Output of a DFT surrogate (not first-principles results).

film of Sc3Si5 on InGaP2(001) / ML-r²SCAN / γ_int: -0.02 J/m²
film of scandium monogermanide on gallium arsenide (110) / ML-r²SCAN / γ_int: -0.26 J/m²